# Output of a DFT surrogate for real and hypothetical materials (not first-principles results)

Li₂TlLaO₄ [I4̄2m]
functional: ML-DFT (r2SCAN)
m_e*: 0.50 m_e

Na3Sr3In2AsS12 [Cm]
functional: ML-r2SCAN+rVV10
m_e*: 0.88 m_e

Rb₂NaMnO₄ [P2₁/m]
functional: ML-r2SCAN+U
m_e*: 7.4 m_e

ZrMo2O8 [P-3m1]
functional: ML-DFT (r2SCAN)
m_e*: 0.99 m_e